# Neural-network predictions for real and hypothetical materials

Formula, Space group, Case, Method, Workfunction [eV]
Ti4C3O, Cmmm, (110) surface, ML-r2SCAN, 4.47